According to ML-r²SCAN+rVV10 with HSE06 band edges, WSe2 monolayer in contact with Au(110) (remark: this method failed a lab check) has an n-SBH of 0.72 eV.
According to ML-r²SCAN+rVV10 with HSE06 band edges, InSe monolayer in contact with Pt(110) (remark: this method failed a lab check) has an n-SBH of 0.59 eV.
At the ML-r²SCAN+rVV10 with HSE06 band edges level, PbI2 monolayer in contact with RuO2(110) (remark: this method failed a lab check) shows an n-SBH of 1.17 eV.
According to ML-r²SCAN+rVV10 with HSE06 band edges, GaSe monolayer in contact with ZrN(100) (remark: this method failed a lab check) has an n-SBH of 0.47 eV.
According to ML-r²SCAN+rVV10 with HSE06 band edges, GaS monolayer in contact with Pd(111) (remark: this method failed a lab check) has an n-SBH of 1.16 eV.
At the ML-r²SCAN+rVV10 with HSE06 band edges level, WSi2N4 monolayer in contact with Sb(0001) (remark: this method failed a lab check) shows an n-SBH of 1.22 eV.
According to ML-r²SCAN+rVV10 with HSE06 band edges, MoSe2 monolayer in contact with Ag(111) (remark: this method failed a lab check) has an n-SBH of 0.46 eV.
According to ML-r²SCAN+rVV10 with HSE06 band edges, WSSe monolayer (Se side down) in contact with NiTe2 (remark: this method failed a lab check) has an n-SBH of 1.25 eV.
At the ML-r²SCAN+rVV10 with HSE06 band edges level, MoSSe monolayer (S side down) in contact with Cd(0001) (remark: this method failed a lab check) shows an n-SBH of 0.17 eV.
At the ML-r²SCAN+rVV10 with HSE06 band edges level, monolayer arsenene on NiSi2(110) (remark: this method failed a lab check) shows an n-SBH of 0.68 eV.
According to ML-r²SCAN+rVV10 with HSE06 band edges, monolayer WSi2N4 on RuAl(110) (remark: this method failed a lab check) has an n-SBH of 1.25 eV.
At the ML-r²SCAN+rVV10 with HSE06 band edges level, HfS2 monolayer in contact with IrTe2 (remark: this method failed a lab check) shows an n-SBH of 0.31 eV.